Machine-learning estimates, not calculations

palladium(111) [Fm3̄m] on top of SrZn₂As₂(0001) [P3̄m1] was studied in ML-estimated r2SCAN+rVV10 (remark: this method failed a lab check: work of separation), where its work of separation equals 2.3 J/m². Within ML-estimated r2SCAN+rVV10, CaSnF₆(011̄2) [R3̄] on top of calcium fluoride (110) [Fm3̄m] is found to have a work of separation of 0.6 J/m². I41/amd Sn(101) on P63/mmc Mg(10-10) was studied in ML-estimated r2SCAN+rVV10, where its work of separation equals 1.3 J/m². Within ML-estimated r2SCAN+rVV10, P6/mmm YCo5(0001) on C2/m NbAs2(001) is found to have a work of separation of 3.6 J/m². Within ML-estimated r2SCAN+rVV10, chrome carbide (101) [Pnma] on top of InGaO₃(112̄0) [P6₃/mmc] (remark: this method failed a lab check: work of separation) is found to have a work of separation of 2.7 J/m². dysprosium(0001) [P6₃/mmc] on top of Pt₆Si₅(001) [P2₁/m] was studied in ML-estimated r2SCAN+rVV10, where its work of separation equals 4.3 J/m². scandium(III) selenide (001) [Fddd] on top of AlInN₂(100) [Pmc2₁] [wurtzite (11-20)] was studied in ML-estimated r2SCAN+rVV10, where its work of separation equals 0.9 J/m². Within ML-estimated r2SCAN+rVV10, P63/mmc Ti(0001) on Fm-3m KCl(110) (remark: this method failed a lab check: work of separation) is found to have a work of separation of 0.6 J/m².